Crystal; Space group; Theory; εs
CoLiO9P3; P212121; ML-r2SCAN+U and PBEsol+U; 6.13
Ba4Pd2AsP; P21; ML-r2SCAN and r2SCAN+rVV10; 23.2
ordered Hf0.25Ti0.75O2; P-1; ML-r2SCAN and HSE06; 33.0
Mo2O11Po2Sr; Cmc21; ML-DFT (r2SCAN); 23.3
Ga2LiN4Ta; Pc; ML-DFT (r2SCAN); 10.4
Ra2BiTaO6; Fm-3m; ML-PBE0; 88
Ra2MgMn3SiO10; P-1; ML-r2SCAN+U, with HSE06's ε∞; 12.3
ordered BeTe0.8Se0.2; P3m1; ML-r2SCAN and r2SCAN+rVV10; 8.0
Cd2CuGaSe4; I-42m; ML-r2SCAN and r2SCAN+rVV10; 11.2
ScVWO7; C2/m; ML-DFT (r2SCAN); 14.0
BaO6Ta2; P-31m; ML-r2SCANh; 15.4
RaS3; P-421m; ML-r2SCAN and r2SCAN+rVV10; 10.3